* Ga₇Te₁₀ (R32, rhombohedral), substitutional Ni on the Ga site (Ni_{Ga}): an ML model of the study of a defect (r2SCAN+rVV10, against HSE06's band edges) (remark: further charges may be stable) defect formation energy for a midgap Fermi level, minimized over the allowed atomic chemical potentials 0.75 eV
* PbHf0.25Ti0.75O3/PbSnO3 on Ba0.5Pb0.5ZrO3(001): an ML model of a dielectric-dependent hybrid+SOC (remark: this method failed a lab check) valence band offset E_v(PbHf₀.₂₅Ti₀.₇₅O₃) − E_v(PbSnO₃) 0.39 eV
* Na₃Au₅S₄ (R3̄m, rhombohedral), missing S atom (v_{S}), Δμ at the growth limit of lowest defect ΔH_f: ML-r2SCAN+rVV10 with HSE06 band edges (remark: further charges may be stable) formation energy with the Fermi level at midgap 1.56 eV
* Lu₂CuO₄ (I4/mmm, tetragonal), Cu–Lu exchange defect, charge: 0: ML-r2SCAN total energy change on exchanging the positions of two nearby atoms 2.04 eV
* Ag₂BeSnS₄ (I4̄, tetragonal), substitutional Nb on the Sn site (Nb_{Sn}): ML-r2SCAN with HSE06 band edges (remark: further charges may be stable) (+1/0) CTL above the VBM 1.27 eV
* amorphous silicon strontium oxide (Sr/(Si+Sr) = 0.38): ML-HSE06 (remark: a learned potential made the glass) predicted electronic band gap taking tail states into account 5.38 eV
* a-Hf₀.₆Zr₀.₄O₂–4H-SiC interface: ML-r2SCAN with hybrid band edges (remark: a learned potential made the glass; this method failed a lab check) conduction band offset E_c(Hf₀.₆Zr₀.₄O₂) − E_c(4H-SiC) 0.63 eV
* ordered Cd₀.₅Zn₀.₅S (Cm, monoclinic), substitutional Fe on the Zn site (Fe_{Zn}): ML-r2SCAN+rVV10 with HSE06 band edges (remark: further charges may be stable) (0/-1) CTL above the VBM 2.84 eV
* Fm3̄m Cs₂PbCl₆(110) grown on P6₃mc AlN(112̄0), fit 4: ML-r2SCAN+rVV10 (remark: this method failed a lab check) work of separation W_sep 0.62 J m⁻²
* Si3B10C (Cm), (100) surface: an ML model of the study of adsorption in HSE06+D4 (starting from r2SCAN's structures) ΔE_ads of H (HSE06-D4) -1.36 eV
* Ca2NF (R-3m): ML-r2SCAN hole effective mass 6.1 m₀
* Ca₃In₂P₄ (Pnnm, orthorhombic): ML-r2SCAN and r2SCAN+rVV10 static dielectric constant κ 17.7